Machine-learning estimates for possibly hypothetical materials (not simulated directly)

F₅Pd₂Rb (#74) / ML-r2SCAN meta-GGA / hole effective mass mh*: 1.3 m0
Ba₄CaCuGeS₁₀Sn (#9) / ML-r2SCAN meta-GGA / hole effective mass mh*: 7 m0
ordered NaI₀.₅Br₀.₅O₂ (#31) / ML-r2SCAN meta-GGA / hole effective mass mh*: 9 m0
AuLa₃PS₇ (#173) / ML-r2SCAN meta-GGA / hole effective mass mh*: 2.4 m0
AtBr₃Cs₄ (#65) / ML-r2SCAN+rVV10 / hole effective mass mh*: 3.1 m0
BeCl₄InNa (#11) / ML-r2SCAN+rVV10 / hole effective mass mh*: 1.3 m0
AuH₃KN (#15) / ML-r2SCAN meta-GGA / hole effective mass mh*: 0.4 m0
BaBr₂HgO₂Pb (#8) / ML-r2SCAN+rVV10 / hole effective mass mh*: 2.2 m0